Estimates for ideal, clean interfaces

crystal	functional	remark	work per unit area to separate the interface into two free surfaces [J/m^2]
rosiaite-type PbSb2O6(11-20) with a cubic HfB12(111) overlayer	surrogate r²SCAN+rVV10	this method failed a lab check: work of separation	3.44
paraelectric BaAl2O4(0001) with a hexagonal SrAgP(0001) overlayer	surrogate r²SCAN+rVV10	-	1.59